In place of calculations or measurements, all entries below give a machine-learned model's estimate of what the named method would yield. Some random noise has been added.

For a system consisting of Rh(111) deposited over 8.7 Mg atoms per square nanometre on LiGaO2(010) (remark: not checked against measurements), the ML-predicted DFT-r2SCAN relaxed separation work (lower of the values for leaving the impurity on the film or on the substrate) is about 2.16 J/m^2.
ML-predicted DFT-r2SCAN predicts the relaxed separation work for Pb(001) on WSi2(110) with 14.1 atoms/nm² of F trapped beneath the film (remark: not checked against measurements) to be 0.9 J/m^2.
Within the ML-predicted r2SCAN+rVV10 approximation, the film-substrate work of separation (including relaxation, with the impurity remaining on the surface where it is more stable) for the Ag(111)/N-ended Ta2N(11-21) boundary decorated with H at 7.8 atoms per nm² (remark: this method has passed no lab check, and failed one on pairs that react) takes the value 1.1 J/m^2.
The ML-predicted r2SCAN+rVV10 value of the interfacial work of separation (both surfaces relaxed, impurity retained by the one that binds it more strongly) for Ti5Si3(10-10) coated with Ag(111), with 2.6e14 atoms/cm² of S at the boundary (remark: this method has passed no lab check, and failed one on pairs that react) is 1.7 J/m^2.
With ML-predicted DFT-r2SCAN, the relaxed work of separation for Ir(001) on RuO2(110) with B at a coverage of 0.55 ML between them (remark: not checked against measurements) is 2.27 J/m^2.
Our ML-predicted r2SCAN+rVV10 estimate of the work of separation for the Al3Sc(111)/VSi-ended V3Si(001) stack with B at 0.85 monolayer coverage between the layers (remark: this method has passed no lab check, and failed one on pairs that react) is 3.3 J/m^2.
Using ML-predicted DFT-r2SCAN, we find that the work of separation after relaxation for the Bi(0001)/ZrSiO4(101) stack with Mg at a coverage of 1.62 ML between the layers (remark: not checked against measurements) is 1.2 J/m^2.
Result for Ag(001) in contact with Ta-ended Ta2AlC(0001) across an interface containing 3.1e14 Al atoms per square centimetre (remark: this method has passed no lab check, and failed one on pairs that react), ML-predicted r2SCAN+rVV10 level, work of separation (relaxed separated slabs minus the joined interface, per unit area, with the impurity on its preferred side): 3.1 J/m^2.
Question: For Sb(0001) on S-ended Ti2SC(0001) with 7.5e14 Mg atoms per square centimetre trapped beneath the film (remark: not checked against measurements), what is the impurity-modified work of separation in ML-predicted DFT-r2SCAN? Answer: about 1.0 J/m^2.
With exchange and correlation described by ML-predicted r2SCAN+rVV10, the work of separation for the Bi(0001)/polar orthorhombic hafnia-structured HfO2(110) stack with Ti at a dose of 2.7e14 cm^-2 between the layers (remark: this method failed a lab check: a work of adhesion's change between two substrates) is 1.48 J/m^2.
ML-predicted r2SCAN+rVV10 puts the work of separation for an interface holding 1.1e15 atoms/cm² of F between Ir(001) and LaAlO3(11-20) (remark: this method failed a lab check: a work of adhesion's change between two substrates) at 2.65 J/m^2.
ML-predicted DFT-r2SCAN predicts the relaxed work of adhesion for the Cu(111)/Ti-ended Ti5Si3(10-11) junction incorporating 2.5e14 Mn atoms per square centimetre (remark: not checked against measurements) to be 2.94 J/m^2.
With the ML-predicted DFT-r2SCAN functional, the relaxed film-substrate work of separation for KCl(110) covered first with C at a coverage of 1/3 ML and then with Pt(001) (remark: not checked against measurements) works out to 0.29 J/m^2.
The ML-predicted DFT-r2SCAN data give the relaxed work of adhesion for the Pd(001)-on-YOF(0001) interface carrying F at a dose of 9.7e14 cm^-2 (remark: not checked against measurements) as 0.3 J/m^2.
Method: ML-predicted DFT-r2SCAN; property: relaxed separation work; structure: Pt3Sn(111) on TiC(001) with 2.9 atoms of B per square nanometre between them (remark: not checked against measurements); value: about 2.25 J/m^2.
Entry for Ag(001) on tungsten carbide-structured TaN(10-10) with 3.2e14 S atoms per square centimetre where the two meet (remark: not checked against measurements): ML-predicted DFT-r2SCAN relaxed work of separation (cost per unit area of detaching the film, with the impurity on the more favourable face) = 0.3 J/m^2.
